Machine-learning estimates for real and hypothetical materials (not simulated directly)

ML-r2SCAN shifted to the HSE06 gap run on rhombohedral Ta₃Th₂Rb₉Se₅O₁₁ [R-3] finished: direct contribution to the absorption coefficient at 589 nm = 0.0 per μm
ML-r2SCAN run on monoclinic In₅Pt₂Sc₄ [P2/m] finished: C11 = 139 GPa
ML-r2SCAN run on Ca2BaPd4Sn3 [Immm] finished: formation energy with SOC = -0.73 eV/atom
ML-r2SCAN+rVV10 shifted to the HSE06 gap run on tetragonal SnIn₂HgP₄ [I-42m] finished: limiting efficiency of a 0.5-micrometre-thick solar cell based on the direct absorption spectrum = 28.5 %
ML-r2SCAN run on orthorhombic InMg₅Ag₇ [Imm2] finished: average interband contribution to Im(ε) in the 800–2500 nm range = 53.8
ML-r2SCAN run on trigonal Os₃Na₅Te₁₂ [P31m] finished: Fermi-level density of states = 0.360 per eV per atom
ML-r2SCAN run on monoclinic Mn₄FeZn₃P₁₆O₄₈ [P2] finished: FM stabilisation energy against the most favourable competing order = -2 meV per magnetic atom
ML-r2SCAN shifted to the HSE06 gap run on trigonal Ta₄Zn₅O₁₅ [P-3m1] finished: 589 nm birefringence = 0.071
ML-r2SCAN run on tetragonal Ca₂Ni₂BaF₁₀ [I4/mmm] finished: elastic anisotropy (universal index) = 0.38
ML-r2SCAN+rVV10 run on MgPS2Br [P1] finished: hole DOS mass mdh = 4.0 m_e
ML-r2SCAN run on tetragonal Ni₅Fe₂Ga₂Hf₂ [I4/mmm] finished: Im(ε) at 633 nm = 21.4
ML-r2SCAN run on BaYZrN3 [P21/m], at 300 K finished: ω at 90% κph accumulation = 263 cm^-1
ML-r2SCAN run on cubic thallium(I) sulfide [Fm-3m] finished: electronic polarizability = 16.2 Å³ per formula unit
ML-r2SCAN run on rhombohedral RuCa₃NaO₆ [R-3c], at a temperature of 300 K finished: CV per unit volume = 2.68 MJ/(m³ K)
ML-r2SCAN run on monoclinic Zr₄PSe₅ [C2/m] finished: interband imaginary permittivity ε″ at 3 eV = 6.57
ML-r2SCAN run on orthorhombic AuRhZr₂ [Amm2] finished: inverse volume compressibility = 156 GPa
ML-r2SCAN run on tetragonal AlGaZnSe₄ [I-4] finished: highest Γ-point LO phonon wavenumber = 382 cm^-1
ML-r2SCAN run on Ca4Mg2InSn [P-4m2] finished: smallest principal Drude plasma energy ħω_p = 3.48 eV
ML-r2SCAN run on monoclinic Sn₂Cr₆Se₆S₅ [C2/c] finished: vib. free energy (600 K) = -142 meV/atom
ML-r2SCAN run on rhombohedral PtCaO₃ [R-3] finished: net magnetization = 0.000 Bohr magnetons per atom
ML-r2SCAN+rVV10 shifted to the HSE06 gap run on hexagonal Ba₃SbN [P6₃/mmc] finished: ordinary-ray index of refraction at a wavelength of 589 nm = 3.65
ML-r2SCAN+U run on triclinic IrFeYYbO₇ [P1] finished: inverse volume compressibility = 174 GPa
ML-r2SCAN run on orthorhombic Ga₅Te [Cmmm] finished: Im(ε) at 633 nm = 32.5
ML-r2SCAN run on orthorhombic InIr₃La₃ [Cmcm] finished: interband imaginary permittivity ε″ at 3 eV = 16.1